Properties predicted by machine learning for possibly hypothetical materials.

Compound & Method & Remark & Electron barrier [eV] \\
\hline
ML MoSSe (Se side down)/VTe2 & ML-r²SCAN+rVV10 with HSE06 band edges & this method failed a lab check & 1.19 \\
monolayer InSe on Zn(0001) & ML-r²SCAN+rVV10 with HSE06 band edges & this method failed a lab check & 0.21 \\
ML MoSSe (Se side down)/Mo (111) & ML-r²SCAN+rVV10 with HSE06 band edges & this method failed a lab check & 0.78 \\
ML MoTe2/Ti2CCl2 & ML-r²SCAN+rVV10 with HSE06 band edges & this method failed a lab check & 0.96 \\